Properties predicted by machine learning (not first-principles results)

Calculations on Zn2PdIn2 (space group C2/m) with ML-r2SCAN yield a localised surface plasmon Q factor (−ε$_{1}$/ε$_{2}$) for 633 nm light of 0.86.
Calculations on C13H11RhVO6 (space group P-1) with ML-r2SCAN+rVV10 shifted to the HSE06 gap yield a Δn at 589 nm of 0.40.
Calculations on NiO$_{4}$PdSr (space group No. 74) with ML-r2SCAN+U yield an estimated direct gap E$_{g}$^dir of 0.79 eV.
Calculations on Mg2VWO6 (space group Fm-3m) with ML-r2SCAN yield a saturation magnetisation μ_0M_s of 0.066 T.